- AuRu6As4 (space group Cmmm, no. 65): ML-r2SCAN meta-GGA elastic constant C13 157 GPa
- Y2B8O15 (space group P21, no. 4): ML-r2SCAN meta-GGA elastic constant C13 69 GPa
- ZrPt5As (space group P4/mmm, no. 123): ML-r2SCAN meta-GGA elastic constant C13 165 GPa
- AgLaTiSe4 (space group I212121, no. 24): ML-r2SCAN meta-GGA elastic constant C13 43 GPa
- Ra3O(OH)2Cl2 (space group C2/m, no. 12): ML-r2SCAN meta-GGA elastic constant C13 25 GPa
- HfAl (space group P4/nmm, no. 129): ML-r2SCAN meta-GGA elastic constant C13 81 GPa
- Sr2TiGeSe5 (space group Cmc21): ML-r2SCAN+rVV10 elastic constant C13 30 GPa
- NpC10O2N2H10Cl4 (space group P-1, no. 2): ML-r2SCAN+rVV10 elastic constant C13 13 GPa
- Zr6CrAl2 (space group P-62m): ML-r2SCAN meta-GGA elastic constant C13 67 GPa
- KDy2Cl7 (space group P21/c, no. 14): ML-r2SCAN+rVV10 elastic constant C13 16 GPa
- Mn5Nb7S8O8 (space group C2/m, no. 12): ML-r2SCAN meta-GGA elastic constant C13 68 GPa
- Cd2GaBi5 (space group Cm, no. 8): ML-r2SCAN meta-GGA elastic constant C13 31 GPa
- Ba3Zn2GeSi (space group Imm2, no. 44): ML-r2SCAN meta-GGA elastic constant C13 22 GPa
- Sc2Ta18Mn4Fe3 (space group P-62m, no. 189): ML-r2SCAN meta-GGA elastic constant C13 114 GPa
- Sc4In5Ga2 (space group P2/m): ML-r2SCAN meta-GGA elastic constant C13 45 GPa
- ScSnSe3 (space group Cmc21, no. 36): ML-r2SCAN+rVV10 elastic constant C13 22 GPa
- Ni3PdZn3Ge2 (space group P-62m, no. 189): ML-r2SCAN meta-GGA elastic constant C13 116 GPa
- Mn3MgSi5 (space group C2/c): ML-r2SCAN meta-GGA elastic constant C13 63 GPa
- Rh5Ga4Ge (space group P4/mmm, no. 123): ML-r2SCAN meta-GGA elastic constant C13 170 GPa
- Ta6NbRu2 (space group C2/m, no. 12): ML-r2SCAN meta-GGA elastic constant C13 168 GPa
- YMg3In2Cu3Si3 (space group P4/nmm): ML-r2SCAN meta-GGA elastic constant C13 48 GPa
- Sc2TiZn3 (space group R-3m): ML-r2SCAN meta-GGA elastic constant C13 50 GPa
- BaAgW2O8 (space group P-1, no. 2): ML-r2SCAN meta-GGA elastic constant C13 40 GPa
- Ge3Al2 (space group P42/mnm, no. 136): ML-r2SCAN meta-GGA elastic constant C13 42 GPa
- Zr2Fe5F22 (space group Cc, no. 9): ML-r2SCAN+U+rVV10 elastic constant C13 32 GPa
- CaMg6FeO8 (space group P6/mmm, no. 191): ML-r2SCAN+U elastic constant C13 79 GPa
- AuTiTe4 (space group P21/m): ML-r2SCAN meta-GGA elastic constant C13 17 GPa
- Ba7LiCe7MoO23 (space group P42/mnm, no. 136): ML-r2SCAN+U elastic constant C13 78 GPa
- MgNi6Sb4 (space group P-6m2, no. 187): ML-r2SCAN meta-GGA elastic constant C13 104 GPa
- HfZr2Cr3Ag3Te12 (space group I212121, no. 24): ML-r2SCAN and PBEsol+U elastic constant C13 42 GPa
- Sc2Hf5N8 (space group Immm, no. 71): ML-r2SCAN meta-GGA elastic constant C13 122 GPa
- PrTeSe2 (space group P4/mmm): ML-r2SCAN+rVV10 elastic constant C13 25 GPa